Compound, Space group, Method, VBM depth below vacuum [eV]
(0001)-oriented rhombohedral LiBa4YIr2O12 surface, "R-3m, no. 166", ML-r2SCAN meta-GGA, 3.91
(01-12)-oriented trigonal Al35Si2P35 surface, "P3m1, no. 156", ML-r2SCAN meta-GGA, 5.16
(021)-oriented beta-calcium tetraborate surface, -, ML-r2SCAN meta-GGA, 6.62
(11-20)-oriented trigonal HgGeS surface, "P3m1, no. 156", ML-r²SCAN+rVV10, 5.13
(010)-oriented monoclinic NaLiTi4Tl6O16 surface, "C2/c, no. 15", ML-r2SCAN meta-GGA, 5.64
(112)-oriented tetragonal LiAsGeS4 surface, "P4/nnc, no. 126", ML-r²SCAN+rVV10, 5.95
(001)-oriented tetragonal CaCd4O5 surface, "I4/m, no. 87", ML-r2SCAN meta-GGA, 4.75
(11-26)-oriented rhombohedral Y2SnGe3Te7 surface, "R3m, no. 160", ML-r2SCAN meta-GGA, 4.86